Surrogate-model predictions (not simulated directly):

AlY₉Ge₃S₂₁ (R3), (10-11) face / ML-r2SCAN / γ_surf: 0.65 J/m^2
Ir₃Nb₂Li (P-3m1), (01-12) face / ML-r2SCAN / γ_surf: 1.98 J/m^2
Zn₃Si₂PSe₄ (Cm), (010) face / ML-r2SCAN / γ_surf: 0.58 J/m^2
C12H12N4 (C2/c), (110) surface / ML-r2SCAN+rVV10 / γ_surf: 0.12 J/m^2
Nd5Ni2Bi (I4/mcm), (102) surface / ML-r2SCAN / γ_surf: 0.85 J/m^2
RhFeLi₂Si₄O₁₂ (C2), (11-1) face / ML-r2SCAN+U / γ_surf: 1.30 J/m^2
HgCu₃Na₈Ge₄ (P-43m), (210) face / ML-r2SCAN+rVV10 / γ_surf: 0.60 J/m^2
SnGaCuSe₄ (I-4), (100) face / ML-r2SCAN / γ_surf: 0.44 J/m^2
Ti₄C₃ (R-3m), (0001) face / ML-r2SCAN / γ_surf: 1.79 J/m^2
Al₉MgY₂LiC₉ (P-1), (01-1) face / ML-r2SCAN / γ_surf: 1.57 J/m^2
K3NaMg4Si4O14 (P312), (0001) surface / ML-r2SCAN+U / γ_surf: 0.90 J/m^2
aluminum sulfide (Imm2), (130) face / ML-r2SCAN / γ_surf: 0.50 J/m^2